These calculated values have been blurred a little, so none is exact.

Based on approximate r2SCAN+rVV10 with HSE06 band edges, the electron barrier for a LaMg3(111) (Fm-3m)/Na2O(111) (Fm-3m) stack (remark: this method failed a lab check: a barrier's change between two metals on one substrate) is estimated at 0.36 eV.
Applied to a Pd(111) (Fm-3m)/Sr2SnS4(010) (Ama2) stack (remark: this method failed a lab check: a barrier's change between two metals on one substrate), approximate r2SCAN+rVV10 with HSE06 band edges gives the electron barrier as about 0.96 eV.
The approximate r2SCAN+rVV10 with HSE06 band edges prediction for the electron barrier of Pm-3m ScPt3(111) on R-3m Bi2Te2S(0001) (remark: this method failed a lab check: a barrier's change between two metals on one substrate) is about -0.53 eV.
The table lists the approximate r2SCAN with HSE06 band edges electron barrier for Pt3In on Ga2AsP(110) (remark: this method failed its lab check) as about 1.4 eV.
Modelling Bi on a BeTe(110) substrate (remark: this method failed a lab check: a barrier's change between two contacts on one III–V crystal; this method failed a lab check: a barrier's change between two nitrides or other such compounds on Si or Ge) with approximate r2SCAN with HSE06 band edges, one finds that the electron barrier is 1.98 eV.
Note that the approximate r2SCAN+rVV10 with HSE06 band edges electron barrier for a TiW(100) (Fd-3m) [bcc (100)]/GeAsSe(001) (Pnna) stack (remark: this method failed a lab check: a barrier's change between two metals on one substrate) is about 1.4 eV.
Applied to a Co(111) (Fm-3m)/CuBS2(103) (I-42d) stack (remark: this method failed a lab check: a barrier's change between two metals on one substrate), approximate r2SCAN+rVV10 with HSE06 band edges gives the electron barrier as 1.0 eV.
For P4/mmm FePt(001) on I-4 ZnGa2Se4(100) (remark: this method failed a lab check: a barrier's change between two metals on one substrate), we find the approximate r2SCAN+rVV10 with HSE06 band edges electron barrier to be 1.7 eV.
Approximate r2SCAN+rVV10 with HSE06 band edges | a Fe(110) (Im-3m)/6H SiC(0001)B stack (remark: this method failed a lab check: a barrier's change between two metals on one substrate) | electron barrier | 1.1 eV
Turning to HfSi2 on an AlGaSb2(110) substrate (remark: this method failed a lab check: a barrier's change between two contacts on one III–V crystal; this method failed a lab check: a barrier's change between two nitrides or other such compounds on Si or Ge), the approximate r2SCAN with HSE06 band edges electron barrier amounts to 0.59 eV.
The approximate r2SCAN+rVV10 with HSE06 band edges value of the electron barrier for a PtCoO2(01-12) (R-3m)/NbBO4(100) (I41/amd) stack (remark: this method failed a lab check: a barrier's change between two metals on one substrate) is 0.8 eV.
In approximate r2SCAN+rVV10 with HSE06 band edges, the electron barrier associated with Co(0001) on Ga2O3(010) (β-gallia structure) is 1.12 eV.
Evaluating the electron barrier for a HfTe2(0001) (P-3m1)/GeTe(11-20) (R3m) stack (remark: this method failed a lab check: a barrier's change between two metals on one substrate) with approximate r2SCAN+rVV10 with HSE06 band edges gives about 1.1 eV.
Within approximate r2SCAN with HSE06 band edges, the electron barrier for CoGa on an O-terminated diamond(111) substrate (remark: this method failed its lab check) comes to 3.00 eV.
For CoSi on a Si(111) substrate, with interfacial In (remark: this method failed its lab check), the electron barrier expected from approximate r2SCAN with HSE06 band edges is 0.6 eV.
[approximate r2SCAN with HSE06 band edges] The electron barrier for LaH2 on a GaN(000-1) substrate (remark: this method failed its lab check) is about 1.05 eV.
